Machine-learning estimates, not calculations

1. NiGe (011) on top of GeAsSe (001): estimated r²SCAN+rVV10 (remark: this method failed a lab check: work of separation) work of separation 0.44 J m-2